* β-Al0.5In0.25Ga1.25O3/β-AlInxGa1−xO3 (x = 0.5) heterostructure, strained to β-In2O3 (010): an ML model of a dielectric-dependent hybrid + spin-orbit coupling (remark: this method failed a lab check) valence band step from β-AlIn0.5Ga0.5O3 to β-Al0.5In0.25Ga1.25O3 0.21 eV
* a-Bi–Nb–Ti–O (30.4 at.% Bi, 5.3 at.% Nb, 1.9 at.% Ti and 62.5 at.% O): ML-DFT (r2SCAN) (remark: a learned potential made the glass) dielectric constant κ (static) 28.7
* amorphous Al70Ti25Ta5 oxide: ML-r2SCAN+rVV10 (remark: a learned potential made the glass) formation energy per atom (E_form) -3.24 eV atom⁻¹
* CrTcF6 [R-3], (11-20) facet, from the bulk band edges: ML-hybrid DFT (HSE06) ionization energy 8.47 eV
* Cu2AuSbSe4 [I-42m], (102) facet: ML-DFT (r2SCAN) r2SCAN-calculated hydrogen adsorption energy ΔE_H -0.37 eV
* Cmcm Gd3NbO7 (010)/P63mc GaN (10-10): ML-r2SCAN+rVV10 with HSE06 band edges (remark: 4f levels left out) valence band step from GaN to Gd3NbO7 -0.16 eV
* Ti2Ni2Pt2ZnY [P-4m2]: ML-DFT (r2SCAN) shear modulus 29.6 GPa
* La4S3I [P63/mmc]: ML-optB86b-vdW predicted energy gap 0.00 eV
* P63/mmc Re (0001) contact to P63mc ZnO (11-20): ML-r2SCAN+rVV10 with HSE06 band edges (remark: this method failed a lab check) electron Schottky barrier -0.01 eV
* K2AgSrMgY3Mn4O16 [P1]: ML-hybrid DFT (HSE06) predicted energy gap 1.55 eV
* MnCrTi(SO4)3 [R3c]: ML-hybrid DFT (HSE06) predicted energy gap 3.28 eV
* β-(AlxGa1−x)2O3 (x = 0.375)/β-AlxIn1−xGaO3 (x = 0.75) heterostructure, strained to β-Al0.75In0.5Ga0.75O3 (010): an ML model of a dielectric-dependent hybrid + spin-orbit coupling (remark: this method failed a lab check) conduction band step from β-Al0.75Ga1.25O3 to β-Al0.75In0.25GaO3 -0.20 eV